Approximate values: calculated results with some random noise added.

If approximate r2SCAN+rVV10 with HSE06 band edges is used for ZrSe2(0001) on a CoF2(100) substrate, the resulting CBM of ZrSe2 relative to CoF2 is -1.88 eV.
We consider RuSb2(010) on a Sr2NBr(10-11) substrate, for which the approximate r2SCAN+rVV10 with HSE06 band edges CBM of RuSb2 relative to Sr2NBr is about -1.80 eV.
This section concerns TcP3(100) on a ScTaO4(010) substrate, whose CBM of TcP3 relative to ScTaO4 in approximate r2SCAN+rVV10 with HSE06 band edges is about -1.9 eV.
Here the CBM of CdSe relative to AlAs for cubic CdSe(110) on an AlAs(100) substrate is given by approximate r2SCAN+rVV10 with HSE06 band edges as about -0.63 eV.
The CBM of AlF3 relative to Na4OI2 for AlF3(10-14) on a Na4OI2(001) substrate, according to approximate r2SCAN+rVV10 with HSE06 band edges, is -0.13 eV.
Going by approximate r2SCAN+rVV10 with HSE06 band edges, the CBM of SnWO4 relative to Rb2O for Pnna SnWO4(010) on Fm-3m Rb2O(111) should be -1.73 eV.
The CBM of ScNbO4 relative to ZrO2 obtained with approximate r2SCAN+rVV10 with HSE06 band edges for ScNbO4(110) on a cubic ZrO2(110) substrate is -0.47 eV.
Density functional theory with approximate r2SCAN+rVV10 with HSE06 band edges puts the CBM of PbTe relative to YOF for PbTe(100) on an YOF(0001) substrate at -3.12 eV.
System: F-43m AlAs(110) on C2/c Ta2O5(100); functional: approximate r2SCAN+rVV10 with HSE06 band edges; CBM of AlAs relative to Ta2O5: 0.65 eV.
If approximate r2SCAN+rVV10 with HSE06 band edges is used for As2Se3(010) on a cubic GeTe(100) substrate, the resulting CBM of As2Se3 relative to GeTe is about 0.75 eV.
Q: What is the approximate r2SCAN+rVV10 with HSE06 band edges CBM of BaTiO3 relative to SnO for Amm2 BaTiO3(010) on P4/nmm SnO(001)? A: 0.14 eV.
Density functional theory with approximate r2SCAN+rVV10 with HSE06 band edges puts the CBM of LiF relative to GeTe for Fm-3m LiF(100) on Fm-3m GeTe(100) at about 6.44 eV.
Within the approximate r2SCAN+rVV10 with HSE06 band edges approximation, the CBM of Ga2O3 relative to SrS for C2/m Ga2O3(100) on Fm-3m SrS(100) takes the value about -1.3 eV.
Using approximate r2SCAN+rVV10 with HSE06 band edges, we find that the CBM of NaN3 relative to La2O3 for R-3m NaN3(01-12) on P-3m1 La2O3(01-11) is -0.70 eV.
When I-42d CuAlSe2(110) on Fm-3m SnTe(110) is treated with approximate r2SCAN+rVV10 with HSE06 band edges, the CBM of CuAlSe2 relative to SnTe is about 1.59 eV.
For ScBO3(10-14) on a SiO2(001) [P41212] substrate, the CBM of ScBO3 relative to SiO2 at the approximate r2SCAN+rVV10 with HSE06 band edges level of theory is about -1.2 eV.
Method: approximate r2SCAN+rVV10 with HSE06 band edges; property: CBM of Ga2Te5 relative to MgGeAs2; structure: Ga2Te5(101) on a MgGeAs2(110) substrate; value: about -0.6 eV.
